Surrogate-model predictions

Within ML-r2SCAN+rVV10, the hexagonal Ti(10-10)/β-Li<sub>3</sub>Sb(100) interface (remark: this method failed a lab check: work of separation) is found to have a work of separation of 1.91 J/m².
Within ML-r2SCAN+rVV10, the tetragonal LaOBr(001)/orthorhombic SiSe<sub>2</sub>(010) interface is found to have a work of separation of 0.32 J/m².
I4/mmm La2BiO2(103) on Fm-3m DyH2(111) was studied in ML-r2SCAN+rVV10, where its work of separation equals 1.12 J/m².
the trigonal IrGe<sub>4</sub>(10-11)/monoclinic ZrTe<sub>3</sub>(001) interface was studied in ML-r2SCAN+rVV10, where its work of separation equals 0.5 J/m².
the hexagonal BaAg<sub>5</sub>(10-10)/tetragonal CdSnAs<sub>2</sub>(110) interface was studied in ML-r2SCAN+rVV10 (remark: this method failed a lab check: work of separation), where its work of separation equals 1.59 J/m².
Within ML-r2SCAN+rVV10, the rhombohedral Fe<sub>2</sub>O<sub>3</sub>(0001)/layered LiNbO<sub>2</sub>(0001) interface is found to have a work of separation of 2.09 J/m².
the monoclinic Ni<sub>3</sub>Sn<sub>4</sub>(20-1)/trigonal La<sub>2</sub>O<sub>3</sub>(0001) interface was studied in ML-r2SCAN+rVV10 (remark: this method failed a lab check: work of separation), where its work of separation equals 0.9 J/m².
Within ML-r2SCAN+rVV10, the ε-Cu<sub>15</sub>Si<sub>4</sub>(100)/cubic InSb(100) interface (remark: this method failed a lab check: work of separation) is found to have a work of separation of 1.51 J/m².
the CaCu5-type ThIr<sub>5</sub>(10-10)/orthorhombic ScSi(010) interface was studied in ML-r2SCAN+rVV10, where its work of separation equals 3.89 J/m².
the orthorhombic GeSe(100)/cubic Ar(111) interface was studied in ML-r2SCAN+rVV10, where its work of separation equals 0.13 J/m².
Within ML-r2SCAN+rVV10, I4/mmm WSi2(101) on Fd-3m LaMg2(110) is found to have a work of separation of 2.92 J/m².
TiAl(101)/HfSiO<sub>4</sub>(100) (zircon structure) was studied in ML-r2SCAN+rVV10 (remark: this method failed a lab check: a work of adhesion's change between two substrates), where its work of separation equals 1.24 J/m².
the tetragonal Ti<sub>4</sub>O<sub>5</sub>(001)/orthorhombic YF<sub>3</sub>(010) interface was studied in ML-r2SCAN+rVV10 (remark: this method failed a lab check: work of separation), where its work of separation equals 0.91 J/m².
Rh(001)/NbC(110) (rock salt structure) was studied in ML-r2SCAN+rVV10 (remark: this method has passed no lab check, and failed one on pairs that react), where its work of separation equals 5.14 J/m².
Within ML-r2SCAN+rVV10, the orthorhombic PtSi(100)/rhombohedral Ba<sub>3</sub>Nb<sub>2</sub>O<sub>8</sub>(0001) interface (remark: this method failed a lab check: work of separation) is found to have a work of separation of 1.2 J/m².
Within ML-r2SCAN+rVV10, the hexagonal BeO(11-20)/orthorhombic CaCl<sub>2</sub>(100) interface is found to have a work of separation of 0.35 J/m².